Formula  Space group  Theory  Hole mass [m_e]
ordered Sr0.75Ca0.25S  Cmmm  ML-r²SCAN  0.9
TiTeSe3  Pnma  ML-r2SCAN+rVV10  0.7